Estimated by a model fitted to DFT

surrogate HSE06 gives the Feᵢ-C_Zr complex in HfZrO₄ [Pc, no. 7] (ordered mixed crystal) (remark: shallow levels aren't counted) a charge-state transition level (5−/6−) referenced to the VBM of 5.57 eV.
ML-predicted HSE06 predicts that the Feᵢ-C_Si complex in 4H-SiC (remark: shallow levels aren't counted) has a charge-state transition level (2+/+) referenced to the VBM of 0.94 eV.